Approximate values from a learned model for real and hypothetical materials

ML-r2SCAN with HSE06 band edges run on BaAl2(P2O7)2 (space group P-1), C on O's site, in the growth that favours it most (remark: further charges may be stable) finished: E_form (E_F at midgap) = 5.27 eV